Neural-network predictions for real and hypothetical materials:

Mg2LaGaSe5 (Cmc21) by ML-r2SCAN shifted to the HSE06 gap → n (E ∥ c, λ = 589 nm) 2.80
Sr2Ta2VRhO10 (C2) by ML-r2SCAN shifted to the HSE06 gap with spin–orbit coupling → n (E ∥ c, λ = 589 nm) 2.24
AlInScMnO6 (P-1, #2) by ML-r2SCAN shifted to the HSE06 gap → n (E ∥ c, λ = 589 nm) 2.03
HfCuRbSe3 (Cmcm, #63) by ML-r2SCAN+rVV10 shifted to the HSE06 gap → n (E ∥ c, λ = 589 nm) 3.30
Sc2Te3 (R-3m, #166) by ML-r2SCAN+rVV10 shifted to the HSE06 gap → n (E ∥ c, λ = 589 nm) 3.77
PbMgGe2O6 (Cmcm, #63) by ML-r2SCAN shifted to the HSE06 gap with spin–orbit coupling → n (E ∥ c, λ = 589 nm) 1.96
NiRb2H4 (I4/mmm, #139) by ML-r2SCAN shifted to the HSE06 gap → n (E ∥ c, λ = 589 nm) 1.77
BaMn2As2 (I4/mmm) by ML-r2SCAN shifted to the HSE06 gap → n (E ∥ c, λ = 589 nm) 3.96
ZnSn4 (P41212) by ML-r2SCAN shifted to the HSE06 gap → n (E ∥ c, λ = 589 nm) 5.01
Y3ONPo2 (Pnma, #62) by ML-r2SCAN shifted to the HSE06 gap → n (E ∥ c, λ = 589 nm) 3.34
Mn2CuSn3P4O19 (P-1) by ML-r2SCAN+U shifted to the HSE06 gap → n (E ∥ c, λ = 589 nm) 1.75
IH4CaSnF7 (Pnnm, #58) by ML-r2SCAN shifted to the HSE06 gap → n (E ∥ c, λ = 589 nm) 1.62